Machine-learning estimates for materials that may not exist:

Compound & Symmetry & System & Theory & Remark & Result \\
\hline
Tl(0001) on LiCl(001) (rock salt structure) & - & - & ML-r²SCAN+rVV10 with HSE06 band edges & - & n-type SBH 3.33 eV \\
InSe & R3m & substitutional iodine on the selenium site (I(Se)) & ML-HSE06 & further charges may be stable & (1+/0) donor level above the valence band 1.18 eV \\
AgAsGa₂Se₄ & I4̄ & - & an ML model of an optimally tuned hybrid with spin-orbit coupling & - & estimated bandgap energy 1.50 eV \\
CaAgAs(0001) with a cubic SrZrO₃(100) overlayer, lattice match 2 & - & - & ML-r²SCAN+rVV10 with HSE06 band edges & - & barrier height for holes going from SrZrO₃ to CaAgAs -4.07 eV \\